amorphous Hf₀.₇₈Zr₀.₁₂Mg₀.₁O₁.₀₅N₀.₅₇ | ML-r²SCAN (remark: a learned potential made the glass) | ε_s 23
YTaW₂C₄ (space group Pnnm) | ML-r²SCAN | bulk modulus B 292 GPa